Estimates from a network trained on simulations for possibly hypothetical materials (not simulated directly):

| compound | space group | method | remark | result |
|---|---|---|---|---|
| tetragonal Ce2YPaO8 (cerium yttrium protactinium oxide) | I-4c2, tetragonal | ML-r2SCAN meta-GGA | - | effective mass of electrons 9.7 m₀ |
| monoclinic intermetallic MnCo4Pb6 | Cm, monoclinic | ML-r2SCAN meta-GGA | - | bulk elastic modulus 56 GPa |
| Al3Sc(111)–RuO2(110) (rutile type) interface | - | ML-r2SCAN+rVV10 | this method failed a lab check | interfacial cleavage energy 3.75 J m-2 |
| single-layer SnS on a Pd(111) electrode | - | ML-r2SCAN+rVV10 with HSE06 band edges | this method failed a lab check | φ_Bn 0.94 eV |
| monoclinic ZnHfTa2O8 (zinc hafnium tantalum oxide) | P2, monoclinic | ML-r2SCAN meta-GGA | - | isotopically pure average lattice thermal conductivity at room temperature (r2SCAN, BTE) 4.2 W/(m K) |
| RbNdS2(10-14) (R-3m)/MgGeP2(001) (I-42d) heterojunction | - | ML-r2SCAN+rVV10 with HSE06 band edges | 4f levels left out | valence-band offset (RbNdS2 minus MgGeP2) -1.16 eV |
| orthorhombic SrCaTeS | P2_12_12, orthorhombic | ML-r2SCAN+rVV10 | - | effective mass of electrons 0.43 m₀ |
| Fm-3m CoSi2(110) on Fd-3m MgAl2O4(110) | - | ML-r2SCAN+rVV10 with HSE06 band edges | this method failed a lab check | φ_Bn 3.12 eV |
| monolayer PdSe2 on Sb(0001) | - | ML-r2SCAN+rVV10 with HSE06 band edges | this method failed a lab check | φ_Bn 0.77 eV |
| amorphous copper-lanthanum (54 at.% Cu and 46 at.% La) | - | ML-r2SCAN meta-GGA | a learned potential made the glass | ΔE_form -0.09 eV/atom |
| Pm-3m YMg(100) on F-43m ZnSe(110) | - | ML-r2SCAN+rVV10 with HSE06 band edges | this method failed a lab check | φ_Bn 0.58 eV |
| monolayer MoSe2 on NbSe2 | - | ML-r2SCAN+rVV10 | - | unrelaxed separation energy per unit area 0.32 J m-2 |